amorphous SiO2/HfO2 with an oxide layer of 75% Dy and 25% Ta by ML-r2SCAN meta-GGA (remark: a learned potential made the glass; this method failed a lab check; the HfO2 is largely crystalline) -> threshold shift -0.268 V
amorphous SiO2/HfO2 with an oxide layer of 75% Mo and 25% Pr by ML-r2SCAN meta-GGA (remark: a learned potential made the glass; this method failed a lab check; the HfO2 is largely crystalline) -> threshold shift -0.357 V
amorphous SiO2/HfO2 with an oxide layer of 75% Ba and 25% Nd by ML-r2SCAN meta-GGA (remark: a learned potential made the glass; this method failed a lab check; the HfO2 is largely crystalline) -> threshold shift -1.200 V
a-SiO2/a-HfO2 interface with NdO_x interlayer (Nd dose 3.6×10¹⁴ cm⁻²) by ML-r2SCAN meta-GGA (remark: a learned potential made the glass; this method failed a lab check; the HfO2 is largely crystalline) -> threshold shift -0.574 V